Crystal, Method, Remark, Valence band offset ΔEv (positive if lower in the second layer) [eV]
"GaAsSb (Sb content 50%)/AlAsSb (Sb content 37.5%) heterojunction, strained to In0.125Al0.875As (001)", ML-HSE06 + SOC, this method failed a lab check, 0.5
"InAlP (In content 31.25%)/In0.0625Al0.625Ga0.3125As0.6875Sb0.3125 heterojunction, strained to InP (001)", ML-HSE06 + SOC, this method failed a lab check, -0.6
AlAs0.6875P0.3125/AlAs on In0.625Al0.375P(110), ML-HSE06 + SOC, this method failed a lab check, -0.1
"In0.125Al0.625Ga0.25N/InGaN (In content 18.75%) heterojunction, strained to Al0.3125Ga0.6875N (0001)", ML-HSE06 + SOC, this method failed a lab check, -0.5
In0.25Ga0.75As0.625P0.375/Al0.25Ga0.75P on Ge(110), ML-HSE06 + SOC, this method failed a lab check, 0.4
AlAs/In0.5625Ga0.4375P on GaAs(001), ML-HSE06 + SOC, this method failed a lab check, -0.1
"indium arsenide/HgMgS (Hg content 25%) heterojunction, strained to InP (110)", ML-HSE06 + SOC, this method failed a lab check, 1.8
"InGaAs (In content 18.75%)/In0.0625Al0.0625Ga0.875As heterojunction, strained to GaAs (001)", ML-HSE06 + SOC, this method failed a lab check, 0.1